Calculated results with some random noise added

monoclinic HfO2 (space group P21/c), nearest-neighbour configuration of interstitial N and the Ta_Hf substitutional defect
functional: approximate HSE06
remark: Ta_Hf–N_i can rearrange into a lower defect
distance of the +4/+3 level below the conduction band: 4.65 eV